Estimates from a network trained on simulations

Calculations on ThO2(110) covered by Pd(001) with ML-r2SCAN+rVV10 with HSE06 band edges yield an electron barrier height of 3.66 eV.
With ML-r2SCAN+rVV10 with HSE06 band edges, we obtain for Ta2O5(110) covered by Co(0001) an electron barrier height of 1.75 eV.
Calculations on Rh(001) on LaPO4(001) (monazite structure) with ML-r2SCAN+rVV10 with HSE06 band edges yield an electron barrier height of 3.69 eV.
Calculations on Re(0001) on C(111) (diamond structure) with ML-r2SCAN+rVV10 with HSE06 band edges yield an electron barrier height of 4.06 eV.
Calculations on SrHfO3(001) covered by Sc(0001) with ML-r2SCAN+rVV10 with HSE06 band edges yield an electron barrier height of 0.83 eV.
Calculations on KCl(001) covered by Pd(111) with ML-r2SCAN+rVV10 with HSE06 band edges yield an electron barrier height of 3.11 eV.
With ML-r2SCAN+rVV10 with HSE06 band edges, we obtain for tetragonal zirconia-structured ZrO2(001) covered by Al3Sc(111) an electron barrier height of 0.97 eV.
With ML-r2SCAN+rVV10 with HSE06 band edges, we obtain for Sb2O3(100) covered by Al(111) an electron barrier height of 0.93 eV.
With ML-r2SCAN+rVV10 with HSE06 band edges, we obtain for Pb(111) on LaScO3(001) (orthorhombic perovskite structure) an electron barrier height of 2.47 eV.
Calculations on PbWO4(001) covered by In(101) with ML-r2SCAN+rVV10 with HSE06 band edges yield an electron barrier height of 0.95 eV.
With ML-r2SCAN+rVV10 with HSE06 band edges, we obtain for NaTaO3(120) covered by Cu3Au(111) an electron barrier height of 0.24 eV.
Calculations on ZnO(10−10) covered by Rh(111) with ML-r2SCAN+rVV10 with HSE06 band edges yield an electron barrier height of 0.47 eV.
Calculations on LaAlO3(10−10) covered by CuZn(110) with ML-r2SCAN+rVV10 with HSE06 band edges yield an electron barrier height of 1.87 eV.
With ML-r2SCAN+rVV10 with HSE06 band edges, we obtain for LiCl(001) covered by Tl(0001) an electron barrier height of 3.33 eV.
With ML-r2SCAN+rVV10 with HSE06 band edges, we obtain for Re(0001) on PbF2(111) (fluorite structure) an electron barrier height of 2.32 eV.
With ML-r2SCAN+rVV10 with HSE06 band edges, we obtain for InTaO4(−111) covered by Ni(111) an electron barrier height of 2.11 eV.